Approximate values from a learned model for real and hypothetical materials (not first-principles results):

compound  space group  functional  Young's modulus [GPa]
Gd₆Ge₃Sb₃O₂₀  Amm2  ML-r2SCAN  148
Y2Mn3S3O18  P321  ML-r2SCAN+rVV10  118
LaInAl₃  Imma  ML-r2SCAN  103
Hf₄AuPC₂  P6̄m2  ML-r2SCAN  224
Ba₄CoNbO₈  Cmmm  ML-r2SCAN  123
K₃MoO₅  P3m1  ML-r2SCAN+U  34.7
In4As2Se3  P1  ML-r2SCAN+rVV10  46.8
Sr₂Ba(BO₃)₂  C2/m  ML-r2SCAN  73